# ML estimates for materials that may not exist

With ML-DFT (r2SCAN), we obtain for a (100)-oriented surface of monoclinic Ag1 Bi1 O2 (space group P2_1) a surface energy of 0.4 J/m². With ML-DFT (r2SCAN), we obtain for Ba and Sr on each other's sites in Ba3SrGe2 (space group Ibam) (charge: 0) an energy to exchange two nearby atoms of 0.1 eV. Calculations on fluorine in molybdenum at 550 K with ML-DFT (r2SCAN) yield a free energy of segregation to grain boundaries of -2.7 eV. Calculations on tetragonal Ag2 Cd1 O4 (space group I4_1/amd) (calculated at 300 K) with ML-DFT (r2SCAN) yield an isotopically pure lattice thermal conductivity of 13 W/(m K). With ML-DFT (r2SCAN), we obtain for a VSi2/AlN (10-10) Schottky contact an interface energy of 2.7 J/m². With ML-DFT (r2SCAN), we obtain for a (100)-oriented surface of L21 Co2TaSn a work function of 4.2 eV. Calculations on a dilute Co solute in Pt (space group Fm-3m) with ML-DFT (r2SCAN) yield a heat of solution from its element of -0.6 eV. Calculations on the Ru vacancy (V_Ru) in monoclinic Bi1 O6 Ru1 Sr2 (space group P2_1) with ML-DD-RSH-CAM (remark: further charges may be stable) yield a transition level above valence band (0/-1) of 1.0 eV. With ML-r2SCAN+rVV10 with HSE06 band edges, we obtain for the MnBi (10-10) [P6_3/mmc]/YPtSb (110) [F-43m] contact (remark: this method failed a lab check) an electron barrier of 0.7 eV. Calculations on H in an interstitial position (H_i) in cubic niobium iron antimonide (space group F-43m) with ML-r2SCAN with HSE06 band edges (remark: further charges may be stable) yield a transition level above valence band (+1/0) of 1.2 eV. Calculations on amorphous Sr30S70 with ML-r2SCAN+D3 (remark: a learned potential made the glass) yield a formation energy of -1.2 eV/atom. Calculations on Au (111) deposited on MgF2 (100) with ML-r2SCAN+rVV10 (remark: this method failed a lab check) yield a work of separation of 0.3 J/m². With ML-r2SCAN+rVV10, we obtain for amorphous Hf51Lu32Ti17 oxide (remark: a learned potential made the glass) a Young's modulus of 134 GPa. Calculations on zinc-blende boron antimonide with ML-DFT (r2SCAN) yield an estimated band gap of 1.0 eV. With ML-DFT (PBEsol), we obtain for rhombohedral Ca1 Co1 Si4 (space group R-3m) a shear modulus of 60 GPa. Calculations on rhombohedral Ge1 Rh1 Te3 (space group R-3) with ML-DFT (r2SCAN) yield a static permittivity of 18.